# Machine-learning estimates for known or invented materials (not first-principles results)

According to ML-r2SCAN+rVV10, K(110) on NiGe(011) (MnP structure) (remark: this method failed a lab check) has an effective work of adhesion min(W_sep, 2γ_metal) of 0.27 J/m2.
At the ML-r2SCAN+rVV10 level, the interface between Ni(001) and rock salt-structured NaF(110) (remark: this method failed a lab check) shows an effective work of adhesion min(W_sep, 2γ_metal) of 0.8 J/m2.
According to ML-r2SCAN+rVV10, the interface between Mg(0001) and rock salt-structured TiN(110) (remark: this method failed a lab check) has an effective work of adhesion min(W_sep, 2γ_metal) of 1.3 J/m2.
According to ML-r2SCAN+rVV10, the interface between Mo(110) and anti-rutile-structured Ti2N(110) (remark: this method failed a lab check) has an effective work of adhesion min(W_sep, 2γ_metal) of 3.7 J/m2.
According to ML-r2SCAN+rVV10, CoAl(110) on OsO2(101) (rutile structure) (remark: this method failed a lab check) has an effective work of adhesion min(W_sep, 2γ_metal) of 2.9 J/m2.
At the ML-r2SCAN+rVV10 level, the interface between RuAl(110) and rock salt-structured SrO(110) (remark: this method failed a lab check) shows an effective work of adhesion min(W_sep, 2γ_metal) of 1.5 J/m2.
According to ML-r2SCAN+rVV10, Sn(100) on TaB(111) (CrB structure) (remark: this method failed a lab check) has an effective work of adhesion min(W_sep, 2γ_metal) of 1.2 J/m2.
At the ML-r2SCAN+rVV10 level, the interface between RuAl(110) and ilmenite-structured MgTiO3(10−14) (remark: this method failed a lab check) shows an effective work of adhesion min(W_sep, 2γ_metal) of 1.2 J/m2.
At the ML-r2SCAN+rVV10 level, Cr(110) on CaO(001) (rock salt structure) (remark: this method failed a lab check) shows an effective work of adhesion min(W_sep, 2γ_metal) of 1.0 J/m2.
At the ML-r2SCAN+rVV10 level, the interface between Pd(001) and SnO2-terminated cubic perovskite-structured BaSnO3(001) (remark: this method failed a lab check) shows an effective work of adhesion min(W_sep, 2γ_metal) of 1.9 J/m2.
At the ML-r2SCAN+rVV10 level, Co(0001) on Ga2O3(11−20) (corundum structure) (remark: this method failed a lab check) shows an effective work of adhesion min(W_sep, 2γ_metal) of 1.8 J/m2.
According to ML-r2SCAN+rVV10, the interface between Mo(110) and ThH2-structured Pt2Si(100) (remark: this method failed a lab check) has an effective work of adhesion min(W_sep, 2γ_metal) of 4.3 J/m2.
At the ML-r2SCAN+rVV10 level, the interface between CuZn(110) and rutile-structured IrO2(110) (remark: this method failed a lab check) shows an effective work of adhesion min(W_sep, 2γ_metal) of 2.4 J/m2.
According to ML-r2SCAN+rVV10, the interface between W(110) and K-terminated cubic perovskite-structured KMgF3(001) (remark: this method failed a lab check) has an effective work of adhesion min(W_sep, 2γ_metal) of 0.32 J/m2.
At the ML-r2SCAN+rVV10 level, the interface between Au(001) and rock salt-structured TiC(110) (remark: this method failed a lab check) shows an effective work of adhesion min(W_sep, 2γ_metal) of 2.8 J/m2.
At the ML-r2SCAN+rVV10 level, the interface between Li(110) and K-terminated cubic perovskite-structured KMgF3(001) (remark: this method failed a lab check) shows an effective work of adhesion min(W_sep, 2γ_metal) of 0.34 J/m2.
According to ML-r2SCAN+rVV10, Co(0001) on LiGaO2(010) (β-NaFeO2 structure) (remark: this method failed a lab check) has an effective work of adhesion min(W_sep, 2γ_metal) of 1.6 J/m2.
According to ML-r2SCAN+rVV10, the interface between RuAl(110) and scheelite-structured PbWO4(101) (remark: this method failed a lab check) has an effective work of adhesion min(W_sep, 2γ_metal) of 0.8 J/m2.
According to ML-r2SCAN+rVV10, the interface between Cu(001) and W5Si3-structured W5Si3(101) (remark: this method failed a lab check) has an effective work of adhesion min(W_sep, 2γ_metal) of 3.6 J/m2.
According to ML-r2SCAN+rVV10, Sn(100) on VC(001) (rock salt structure) (remark: this method failed a lab check) has an effective work of adhesion min(W_sep, 2γ_metal) of 1.1 J/m2.
At the ML-r2SCAN+rVV10 level, Zn(0001) on Ti-ended TiB2(0001) (aluminium diboride structure) (remark: this method failed a lab check) shows an effective work of adhesion min(W_sep, 2γ_metal) of 1.2 J/m2.
At the ML-r2SCAN+rVV10 level, Pt3Sn(111) on RuO2(110) (rutile structure) (remark: this method failed a lab check) shows an effective work of adhesion min(W_sep, 2γ_metal) of 1.7 J/m2.
According to ML-r2SCAN+rVV10, the interface between Sr(001) and Sr-terminated orthorhombic perovskite-structured SrSnO3(010) (remark: this method failed a lab check) has an effective work of adhesion min(W_sep, 2γ_metal) of 0.8 J/m2.
According to ML-r2SCAN+rVV10, Al(001) on Nb2C(01−12) (anti-CdI2 structure) (remark: this method failed a lab check) has an effective work of adhesion min(W_sep, 2γ_metal) of 2.4 J/m2.
At the ML-r2SCAN+rVV10 level, the interface between Pt3Sn(111) and rock salt-structured CaO(001) (remark: this method failed a lab check) shows an effective work of adhesion min(W_sep, 2γ_metal) of 1.1 J/m2.
According to ML-r2SCAN+rVV10, the interface between Cu3Au(111) and matlockite-structured LaOCl(001) (remark: this method failed a lab check) has an effective work of adhesion min(W_sep, 2γ_metal) of 0.42 J/m2.
At the ML-r2SCAN+rVV10 level, the interface between TiN(001) and ZrO2(001) (baddeleyite type) (remark: this method failed a lab check) shows an effective work of adhesion min(W_sep, 2γ_metal) of 1.3 J/m2.
At the ML-r2SCAN+rVV10 level, the interface between Cd(0001) and K2NiF4-structured Sr2TiO4(001) (remark: this method failed a lab check) shows an effective work of adhesion min(W_sep, 2γ_metal) of 0.7 J/m2.
At the ML-r2SCAN+rVV10 level, RuAl(110) on HfSi2(111) (C49 structure) (remark: this method failed a lab check) shows an effective work of adhesion min(W_sep, 2γ_metal) of 3.5 J/m2.
According to ML-r2SCAN+rVV10, the interface between Ce(001) and Fe2P-structured Pd2Si(10−11) (remark: this method failed a lab check) has an effective work of adhesion min(W_sep, 2γ_metal) of 2.8 J/m2.
At the ML-r2SCAN+rVV10 level, the interface between Fe(110) and fluorite-structured SrF2(111) (remark: this method failed a lab check) shows an effective work of adhesion min(W_sep, 2γ_metal) of 0.6 J/m2.
According to ML-r2SCAN+rVV10, the interface between CoAl(110) and CrB-structured TaB(111) (remark: this method failed a lab check) has an effective work of adhesion min(W_sep, 2γ_metal) of 4.2 J/m2.